Approximate values from a learned model

ML-r2SCAN, quasi-harmonic to first order gives MnO2 (Pbcn) a mean linear thermal expansion at 300 K by r2SCAN of 4.8 10⁻⁶/K.
ML-DFT (r2SCAN) predicts that amorphous SiO2/HfO2 with an oxide layer of 75% Cs and 25% Gd (remark: a learned potential made the glass; this method failed a lab check; the HfO2 is largely crystalline) has a threshold shift of -1.772 V.